# Estimates from a network trained on simulations (not first-principles results)

We ran ML-DFT (r2SCAN) on amorphous As66Ti34 oxide (remark: a learned potential made the glass) and found that its formation energy is -2.22 eV/atom.